Machine-learning estimates (not simulated directly)

[ML-r²SCAN] rhombohedral TiHf (R3, No. 146): reflectance at 633 nm = 57.7 %
[ML-HSE06 with spin–orbit coupling] In0.1875Al0.125Ga0.6875As0.4375P0.5625–InGaP (In fraction 0.9375) heterointerface, coherently strained to (110)-oriented Ge: predicted band gap E_g of In0.1875Al0.125Ga0.6875As0.4375P0.5625 = 1.83 eV
[ML-r²SCAN] cubic K4BaU3O12 (Im-3m, No. 229): longitudinal sound velocity = 5.14 km s⁻¹
[ML-r²SCAN] orthorhombic La4PtP3 (Pmm2, No. 25): universal elastic anisotropy (A_U) = 0.46